At the ML-DFT (r2SCAN) level, hexagonal hafnium iridium silicide (HfIr6Si4) (P-6m2, hexagonal) shows a bulk modulus of 276 GPa.

At the ML-r2SCAN+rVV10 level, Pb3CdSn2S6(SH)6 (Pnc2) shows a bulk modulus of 28.4 GPa.

According to ML-DFT (r2SCAN), hexagonal intermetallic VRu2Y2 (P6_222, hexagonal) has a bulk modulus of 121 GPa.

According to ML-DFT (r2SCAN), tetragonal barium yttrium zinc oxide (Ba3Y8ZnO16) (P-4m2, tetragonal) has a bulk modulus of 127 GPa.